Predictions of a model fitted to DFT for materials that may not exist.

[ML-r2SCAN+rVV10 with HSE06 band edges] magnesium indium telluride (MgIn2Te4) (I-42m), vacancy on the Mg sublattice, at the chemical potential limit most favorable to the defect (remark: further charges may be stable): formation energy with Fermi level in mid gap = 1.26 eV
[ML-hybrid DFT (HSE06)] hafnium oxide (HfO2) (P21/c), interstitial Hf (remark: further charges may be stable): transition level above valence band (+1/0) = 4.79 eV